Estimates, from a fitted model

For each compound: ML-estimated bulk modulus B [GPa]; ML-estimated atomic volume [Å³]
CBr2O: 7.1, 25
Rb2Mg(CO3)2: 49.8, 13.4
tetragonal Y3Co4 (P4/mnc, No. 128): 85, 18.3
V2PtSi: 213, 13.6
Sr2FeReO6: 174, 12.3
Ti2W3C: 258, 14.2
GdSbRh: 103, 21
FeBi3: 51, 26